Estimates for ideal, clean interfaces

orthorhombic ScGe (111) on fcc Cu (110)
functional: ML-estimated r2SCAN+rVV10
W_sep: 2.4 J/m²

Fm-3m Ar(111) on Pnnm Bi2O2S(110)
functional: ML-estimated r2SCAN+rVV10
W_sep: 0.2 J/m²

Bi (0001) in contact with CdF2 (110)
functional: ML-estimated r2SCAN+rVV10
remark: this method failed a lab check: a work of adhesion's change between two substrates
W_sep: 0.5 J/m²

cubic TmMg (110) on cubic Ba3SnO (110)
functional: ML-estimated r2SCAN+rVV10
W_sep: 1 J/m²

tetragonal Ir3Si (001) on cubic La (111)
functional: ML-estimated r2SCAN+rVV10
W_sep: 4.4 J/m²

Os (0001) in contact with NiSi (210)
functional: ML-estimated r2SCAN+rVV10
remark: this method has passed no lab check, and failed one on pairs that react
W_sep: 4.1 J/m²

P4/mmm TiAl(110) on Pnma LaScO3(001)
functional: ML-estimated r2SCAN+rVV10
remark: this method failed a lab check: work of separation
W_sep: 1.6 J/m²

antifluorite Ir2P (110) on hexagonal Ti (10-11)
functional: ML-estimated r2SCAN+rVV10
W_sep: 5.4 J/m²

TaN (10-11) [P-62m] on hexagonal BaAg5 (10-10)
functional: ML-estimated r2SCAN+rVV10
W_sep: 1.7 J/m²

cubic LaSn3 (111) on tetragonal HfSiS (001)
functional: ML-estimated r2SCAN+rVV10
W_sep: 0.6 J/m²

TiSi2 (021) [Cmcm] on tetragonal CuAlSe2 (101)
functional: ML-estimated r2SCAN+rVV10
remark: this method failed a lab check: work of separation
W_sep: 1 J/m²

hexagonal NbSe2 (0001) on orthorhombic AlO2H (100)
functional: ML-estimated r2SCAN+rVV10
remark: this method failed a lab check: work of separation
W_sep: 0.2 J/m²

hexagonal Zr (0001) on triclinic Nb2Se9 (001)
functional: ML-estimated r2SCAN+rVV10
remark: this method failed a lab check: work of separation
W_sep: 3.6 J/m²

tetragonal Zr3Si (100) on trigonal SrSb2O6 (10-12)
functional: ML-estimated r2SCAN+rVV10
remark: this method failed a lab check: work of separation
W_sep: 4.1 J/m²

Pb (111) in contact with Cu2O (111)
functional: ML-estimated r2SCAN+rVV10
remark: this method failed a lab check: a work of adhesion's change between two substrates
W_sep: 1.2 J/m²

rhombohedral HgIn (10-14) on cubic PbF2 (111)
functional: ML-estimated r2SCAN+rVV10
remark: this method failed a lab check: work of separation
W_sep: 0.4 J/m²